Machine-learning estimates, not calculations

With estimated r²SCAN+rVV10, we obtain for A15 W(110) with a tetragonal Nb5Ge3(110) overlayer an interfacial work of separation of 5.31 J m-2.